Surrogate-model predictions

Within ML-estimated r²SCAN+rVV10, Zr(101̄0) [P6₃/mmc] on top of RbF(100) [Fm3̄m] (remark: this method failed a lab check: work of separation) is found to have a work of separation of 0.9 J/m².
NbP(001) [I4₁md] on top of Pt₂Ge(101̄1) [P6̄2m] was studied in ML-estimated r²SCAN+rVV10, where its work of separation equals 4 J/m².
Within ML-estimated r²SCAN+rVV10, I4/mcm SrS2(100) on R-3m Sb2Te2Se(0001) is found to have a work of separation of 0.4 J/m².
C2/m NbTe2(10-1) on R3m GeTe(11-20) was studied in ML-estimated r²SCAN+rVV10 (remark: this method failed a lab check: work of separation), where its work of separation equals 0.3 J/m².
KPrO₂(101̄4) [R3̄m] on top of TmN(100) [Fm3̄m] was studied in ML-estimated r²SCAN+rVV10, where its work of separation equals 0.7 J/m².
Within ML-estimated r²SCAN+rVV10, NaHF₂(011̄2) [R3̄m] on top of ThO₂(111) [Fm3̄m] is found to have a work of separation of 0.6 J/m².
Within ML-estimated r²SCAN+rVV10, P-3m1 ZrTe2(0001) on Pm-3m Ti3AlN(100) is found to have a work of separation of 1 J/m².
LaNi₂(110) [Fd3̄m] on top of YSe(100) [Fm3̄m] was studied in ML-estimated r²SCAN+rVV10, where its work of separation equals 1.5 J/m².
Within ML-estimated r²SCAN+rVV10, P63/mmc Pm(0001) on P63/mmc Sc2O2S(0001) (remark: this method failed a lab check: work of separation) is found to have a work of separation of 2 J/m².
P63/mmc Ti(0001) on P4/nmm CuMnAs(001) was studied in ML-estimated r²SCAN+rVV10, where its work of separation equals 4.3 J/m².
Pd(100) [Fm3̄m] on top of LiGa(100) [Fd3̄m] was studied in ML-estimated r²SCAN+rVV10, where its work of separation equals 3.6 J/m².
Within ML-estimated r²SCAN+rVV10, Ta₂Ni(101) [I4/mcm] on top of In(101) [I4/mmm] is found to have a work of separation of 3 J/m².
Pd₂Si(112̄1) [P6̄2m] on top of BaF₂(110) [Fm3̄m] was studied in ML-estimated r²SCAN+rVV10 (remark: this method failed a lab check: work of separation), where its work of separation equals 0.5 J/m².
VN(100) [Fm3̄m] on top of LaRh₂(100) [Fd3̄m] was studied in ML-estimated r²SCAN+rVV10, where its work of separation equals 2.4 J/m².
Ru(101̄1) [P6₃/mmc] on top of Ta₂C(011̄1) [P3̄m1] was studied in ML-estimated r²SCAN+rVV10, where its work of separation equals 5 J/m².
Ti₂AlC(0001) [P6₃/mmc] on top of Si(111) [Fd3̄m] was studied in ML-estimated r²SCAN+rVV10 (remark: this method failed a lab check: work of separation), where its work of separation equals 4 J/m².
Within ML-estimated r²SCAN+rVV10, Ni₃Ge(111) [Pm3̄m] on top of GaSb(110) [F4̄3m] (remark: this method failed a lab check: work of separation) is found to have a work of separation of 1.8 J/m².
P63/mmc NbSe2(0001) on Fddd TiSi2(111) was studied in ML-estimated r²SCAN+rVV10, where its work of separation equals 0.8 J/m².
Within ML-estimated r²SCAN+rVV10, LuVO₄(110) [I4₁/amd] on top of InN(101̄0) [P6₃mc] is found to have a work of separation of 1 J/m².
Fd-3m Ca2Ta2O7(110) on R-3c NdAlO3(10-14) was studied in ML-estimated r²SCAN+rVV10, where its work of separation equals 1.2 J/m².
an Au(001) coating on Al-ended Ti₂AlN(0001) was studied in ML-estimated r²SCAN+rVV10 (remark: this method has passed no lab check, and failed one on pairs that react), where its work of separation equals 3.1 J/m².
a Pd(111) coating on baddeleyite-structured HfO₂(001) was studied in ML-estimated r²SCAN+rVV10 (remark: this method failed a lab check: a work of adhesion's change between two substrates), where its work of separation equals 1.4 J/m².
MoB₂(101̄1) [R3̄m] on top of Ti₅Si₃(101̄1) [P6₃/mcm] was studied in ML-estimated r²SCAN+rVV10, where its work of separation equals 4.6 J/m².
Within ML-estimated r²SCAN+rVV10, Sb(0001) [R3̄m] on top of TmMg(110) [Pm3̄m] is found to have a work of separation of 1.5 J/m².